ML-r2SCAN+rVV10 with HSE06 band edges predicts that the orthorhombic CaH$_2$(100)/rhombohedral Al$_2$O$_3$(0001) heterointerface, coincidence cell 3 has a valence offset (film less substrate) of 2.1 eV.
ML-r2SCAN+rVV10 with HSE06 band edges predicts that the cubic SrZrO$_3$(100)/V$_3$N$_5$(110) [Cmcm] heterointerface has a valence offset (film less substrate) of -1.3 eV.
ML-r2SCAN+rVV10 with HSE06 band edges gives the orthorhombic KNbO$_3$(100)/tetragonal LaOBr(001) heterointerface a valence offset (film less substrate) of 1.7 eV.
ML-r2SCAN+rVV10 with HSE06 band edges predicts that the rhombohedral KLaTe$_2$(0001)/hexagonal MoSe$_2$(0001) heterointerface has a valence offset (film less substrate) of 1.2 eV.